Estimated by a model fitted to DFT

ML-r2SCAN+rVV10 gives tetragonal ZrO$_{2}$(100) covered by AcH$_{2}$(110) (remark: this method failed a lab check: work of separation) a work of separation per unit area of 1.23 J m-2.
ML-r2SCAN+rVV10 predicts that Cu$_{2}$GeTe$_{3}$(121) covered by IrSi(011) has a work of separation per unit area of 1.32 J m-2.
ML-r2SCAN+rVV10 gives TaS$_{2}$(0001) covered by MgB$_{2}$(10-10) a work of separation per unit area of 1.8 J m-2.
ML-r2SCAN+rVV10 predicts that Fm-3m VN(100) on P63/mcm Y5Si3(10-10) has a work of separation per unit area of 2.29 J m-2.
ML-r2SCAN+rVV10 gives MgGeP$_{2}$(001) covered by orthorhombic BaTiO$_{3}$(100) a work of separation per unit area of 1.14 J m-2.
ML-r2SCAN+rVV10 gives Pnma Ru2Si(001) on Pm-3m BaZrO3(100) (remark: this method failed a lab check: work of separation) a work of separation per unit area of 1.54 J m-2.
ML-r2SCAN+rVV10 predicts that YCrO$_{3}$(110) covered by FeSi$_{2}$(010) has a work of separation per unit area of 1.83 J m-2.
ML-r2SCAN+rVV10 gives Sn(100) on LiGaO2(010) (β-NaFeO2 structure) (remark: this method failed a lab check: a work of adhesion's change between two substrates) an interface separation energy of 0.86 J m-2.